* orthorhombic ordered Ba₀.₅Ca₀.₅Si₂ (space group Pnma, orthorhombic): ML-r2SCAN static permittivity 19
* Zn2TmSbO6 (space group P21/c): ML-r2SCAN static permittivity 19